Estimates from a network trained on simulations:

## Pd3CeIn4 in #123
ML-r2SCAN results
width of hyperbolic range: 0.00 eV